{"formula": "AgCdInSe3", "sg": "Cc", "case": "Br on Se's site", "xc": "ML-HSE06", "remark": "further charges may be stable", "trap depth Ec − Et (0/+1) [eV]": 0.0}
{"formula": "S6AuAl2", "sg": "C2/m", "xc": "ML-r2SCAN", "luminous transmittance of a 10 nm thick film [%]": 77}
{"formula": "monoclinic CsSb3O8", "sg": "C2/c, monoclinic", "xc": "ML-r2SCAN", "average sound velocity [km s⁻¹]": 3.2}
{"formula": "amorphous Sb28Ta25S20Te27", "xc": "ML-r2SCAN+rVV10", "remark": "a learned potential made the glass", "mean coordination number ⟨r⟩": 5}
{"formula": "trigonal Ca12UAl2Co2Os2", "sg": "P-3m1, trigonal", "xc": "ML-r2SCAN", "bulk-to-shear modulus ratio": 1.8}
{"formula": "monoclinic MgTi4O9 (magnesium titanium oxide)", "sg": "C2/m, monoclinic", "xc": "ML-r2SCAN", "phonon contribution to the Helmholtz free energy (T = 100 K) [meV/atom]": 73}
{"formula": "Zn4Al2N", "sg": "I41/amd", "xc": "ML-r2SCAN", "αs (opaque sample) [%]": 37}
{"formula": "monoclinic Pb3As2Se8", "sg": "P21/c, monoclinic", "xc": "ML-r2SCAN+SOC", "conduction-band spin-splitting coefficient α [eV Å]": 0.000}
{"formula": "Cs4ReSnBr12", "sg": "P21/c", "xc": "ML-r2SCAN+rVV10 and HSE06", "ionic permittivity": 2.9}
{"formula": "trigonal ScMnSbO6", "sg": "P-31c, trigonal", "xc": "ML-r2SCAN", "hole effective mass in the ab plane [m_e]": 6}
{"formula": "trigonal Al2CuZn3 intermetallic", "sg": "P-3m1, trigonal", "xc": "ML-r2SCAN", "interband imaginary permittivity ε″ at 0.75 eV": 74}
{"formula": "trigonal Cs2CaMnH6 (cesium calcium manganese hydride)", "sg": "P-3m1, trigonal", "xc": "ML-r2SCAN shifted to the HSE06 gap", "refractive index at a wavelength of 589 nm": 1.8}
{"formula": "hexagonal CaNiO3 (calcium nickel oxide)", "sg": "P63mc, hexagonal", "xc": "ML-r2SCAN+U", "electron DOS effective mass [m_e]": 8}
{"formula": "Cs2RuBr5F", "sg": "I4mm", "xc": "ML-r2SCAN+rVV10", "conduction-band effective mass parallel to the ab plane [m_e]": 25}
{"formula": "Cs3Li3Ce3MgSe10", "sg": "R-3", "xc": "ML-r2SCAN+rVV10", "ΔE to next CB (same spin) [eV]": 0.0}
{"formula": "amorphous Fe83B11Nb6", "xc": "ML-r2SCAN", "remark": "a learned potential made the glass", "mean coordination number ⟨r⟩": 12}